Pd (111) deposited on NiGe (011) (MnP type) by ML-r2SCAN+rVV10 -> interface spacing 1.7 Å
Pt(111) on GeO2(0001) (quartz structure) by ML-r2SCAN+rVV10 -> interface spacing 3.0 Å
Nb (110) deposited on MgAl2O4 (001) (spinel type) by ML-r2SCAN+rVV10 -> interface spacing 2.3 Å
CoAl(110) on HfGeO4(001) (scheelite structure) by ML-r2SCAN+rVV10 -> interface spacing 1.5 Å
AgMg(110) on Ca-ended CaTiO3(010) (orthorhombic perovskite structure) by ML-r2SCAN+rVV10 -> interface spacing 2.5 Å
Rh (001) deposited on Ni2Si (100) (Co2Si type) by ML-r2SCAN+rVV10 -> interface spacing 1.5 Å
Bi (0001) deposited on Pd2Si (11−21) (Fe2P type) by ML-r2SCAN+rVV10 -> interface spacing 2.1 Å
TiAl (101) deposited on MgF2 (100) (rutile type) by ML-r2SCAN+rVV10 -> interface spacing 1.9 Å
Sr (111) deposited on Nb2O5 (111) (B-type pentoxide type) by ML-r2SCAN+rVV10 -> interface spacing 1.0 Å
Ba(110) on InTaO4(010) (wolframite structure) by ML-r2SCAN+rVV10 -> interface spacing 1.7 Å
CuZn (110) deposited on LaInO3 (001) (orthorhombic perovskite type) by ML-r2SCAN+rVV10 -> interface spacing 1.9 Å
NiAl(110) on Y2Si2O7(110) (thortveitite structure) by ML-r2SCAN+rVV10 -> interface spacing 2.2 Å